Machine-learning estimates, not calculations

{"formula": "AgScO2(01-12) covered by SrSn(001)", "xc": "ML-estimated r²SCAN+rVV10", "remark": "this method failed a lab check: work of separation", "separation work [J/m^2]": 0.85}